Cs2K3Rb2NaBr8 (space group P-1) by ML-DFT-HSE06 -> estimated energy band gap 5.40 eV
C14H14O3 (space group P2_1) by ML-DFT-PBEsol (remark: without LO-TO splitting) -> highest Γ-point phonon frequency 3053 cm⁻¹
CrMoWO5N (space group Cc) by ML-r²SCANh -> ion-clamped dielectric constant 7.66
Cs2TlAsBr6(111) surface (space group Fm-3m) by ML-r²SCAN+rVV10 -> ionisation energy 5.11 eV